A fitted model's guesses for materials that may not exist (not first-principles results)

ML-r2SCAN+rVV10 with HSE06 band edges gives Fm-3m Rb2S(111) on I-42d SiO2(110) a valence band discontinuity ΔE_v (positive if higher in Rb2S) of 5.59 eV. ML-r2SCAN+rVV10 with HSE06 band edges predicts that a cubic SrF2(110)/orthorhombic Sb2Se3(101) stack has a valence band discontinuity ΔE_v (positive if higher in SrF2) of -3.36 eV.